About these data: all values are estimated by a machine-learned model of the named method and are neither calculated nor measured. Some random noise has been added.

In this work, the pairwise binding energy for substitutional N on the Si site next to a substitutional Ru atom in Si (Fd-3m) (remark: all defects neutral) at the surrogate HSE06 level is about 2.08 eV.
In the case of the Ru2Si/Ge(110) heterointerface hosting one Cr atom in an interstitial position (remark: an idealized interface), the segregation energy per dopant atom from surrogate r2SCAN is -3.6 eV.
Evaluating the best-site segregation energy (interface minus semiconductor interior) for the B interstitial located at the SiGe(110)/CoSi (FeSi type) boundary (remark: an idealized interface) with surrogate r2SCAN gives -3.6 eV.
When one N atom in an interstitial position taken up by a vacancy left by a missing O atom in Cu2O (Pn-3m) is treated with surrogate HSE06, the neutral-pair binding energy (positive when the pair is more stable than its separate neutral parts) is about 3.1 eV.
When Ru occupying one Si site directly beside substitutional C on the Ge site in SiGe (F-43m) is treated with surrogate HSE06, the pairing energy (isolated neutral defects minus neutral pair, positive if bound) is 0.63 eV.
The surrogate r2SCAN data give the relaxed separation energy per unit area for Be(0001)/YB2(10-11) (aluminium diboride structure) with 0.11 ML of O between film and substrate (remark: not checked against measurements) as about 1.5 J/m2.
The predicted pair binding energy for Te at a site normally held by Ge immediately neighbouring Co on a host lattice site in Ge (remark: all defects neutral), using surrogate HSE06, is 2.1 eV.
With exchange and correlation described by surrogate HSE06, the defect-pair binding energy (all species neutral, positive for attraction) for a single Se atom replacing O immediately neighbouring an extra N atom between lattice sites in Y2O3 is 0.23 eV.
With the surrogate HSE06 functional, the pair binding energy (energy of the isolated neutral defects minus that of the neutral pair) for Ti occupying one Be site adjacent to substitutional N on the O site in BeO (P63mc) works out to about 7.08 eV.
According to surrogate HSE06, the pair binding energy (neutral charge states, negative if unbound) for a defect pair in silicon with an interstitial Cl atom next to the Sc-on-Si substitution equals 2.25 eV.
Modelling Mo at an interstitial site paired with a single Al interstitial at nearest-neighbour distance in WS2 (P63/mmc) with surrogate HSE06, one finds that the binding energy (drop in energy from two distant neutral defects to one neutral pair) is about 1.8 eV.
The table lists the surrogate r2SCAN segregation energy (energy change on moving the dopant from inside the semiconductor to its most stable interface site) for an interstitial O atom sitting between the Y3Ge5 film and the Si(111) surface (remark: an idealized interface) as about -1.2 eV.
[surrogate HSE06] The defect binding energy (pair and separate parts all uncharged, positive means bound) for the 1NN complex of one Bi atom in place of a host Si atom with the Bi-on-O substitution in HfSiO4 (I41/amd) is 6.6 eV.
Question: For the TiN(001)/ε-TaN-type TaN(10-11) interface after the addition of Cl impurities at 7.2e14 cm⁻² (remark: not checked against measurements), what is the relaxed work of separation (impurity left on the energetically preferred surface) in surrogate r2SCAN? Answer: about 0.43 J/m².
The surrogate r2SCAN result for the interfacial work of separation (both surfaces relaxed, impurity retained by the one that binds it more strongly) of Ta-ended TaB2(0001) (aluminium diboride structure) covered first with Cl at a coverage of 1.14 ML and then with Bi(0001) (remark: not checked against measurements) is 0.1 J/m².
The surrogate r2SCAN data give the dopant segregation energy (positive if the dopant prefers the semiconductor interior to every interface site) for Ru2Si on SiGe(110) with the Ru_i defect at the interface (remark: an idealized interface) as about -2.4 eV.
